Learned estimates of DFT results for known or invented materials (not calculations).

crystal	space group	system	theory	energy of formation [eV]
BaAg7Al5	#44	V_Al^0, Al-rich regime	ML-r²SCAN	0.90
SrCu3In3	#59	V_Sr^0, Sr-rich regime	ML-r²SCAN	2.66
Ge(AsO3)2	#14	V_Ge^0, Ge-rich regime	ML-r²SCAN	9.73
Nb4AlSiC2	P-6m2	neutral C vacancy, C-rich	ML-r²SCAN	1.87
V2SiTe5O2	#15	v_Te^0, Te-rich regime	ML-r²SCAN	1.02
Cs4SnTe4	#121	V_Te^0, Te-rich regime	ML-r2SCAN+rVV10	1.76
CaInSn	#194	V_Sn^0, Sn-rich regime	ML-r²SCAN	1.42
AgGeSiP3	#8	V_Ag^0, Ag-rich regime	ML-r²SCAN	0.29
Na2NiTe2	#164	V_Te^0, Te-rich regime	ML-r2SCAN+U	2.46
Sr2PdCu	#160	V_Pd^0, Pd-rich regime	ML-r²SCAN	1.47
SmNbO4	#14	V_Sm^0, Sm-rich regime	ML-r²SCAN	13.94
BaAl3N3	#160	V_Al^0, Al-rich regime	ML-r²SCAN	2.40